Estimates, from a fitted model

For each compound: ML-estimated θ_D [kelvin]; ML-estimated volume modulus [GPa]
Mg(InSn)6 is 170 44
Al4SnFeMnNi (Pm-3m) is 410 120
Zr2Te is 270 100
LiO2S is 360 28
Mn2Co2Sb2H2O is 290 73
BaPd9Sn4 is 220 120
GePdGa is 270 120
HfMoSi (Pnma) is 410 190
Li4Pt3Ge is 250 100
CeMnSi3 is 400 100
Ge1.1Rh0.9Cu0.1 is 350 160
Y3Ti2Bi3Se9S4 is 210 48
MoRh (P4/mmm) is 460 270
MgPd1.25Sn0.1Sb0.9 (F-43m) is 260 90
V0.79Nb0.21 is 330 170
CaPd2Bi2 is 150 75
YbPdCu4 (F-43m) is 290 120
Te0.98PbSe0.02 is 170 41
BaGeP is 260 45
LaCu2Bi2Se2O4 is 230 64
Sr0.8Y1.2Al is 250 39
LaCoSO is 300 90
Li0.1Mg0.9Be13 is 1200 100
Al2Mo is 530 160
Er26Sn9Ru8 (P4/mbm) is 210 75
Ba3CuPdO6 is 310 100
Al0.6Co1.4 is 450 160
Al2Re is 470 180
Ca2Ir2Cl2O5 is 270 77
AlPNi is 500 140
Nb0.8Mo0.2B2 is 840 290
Ca2Mn2CuAs2O2 is 280 68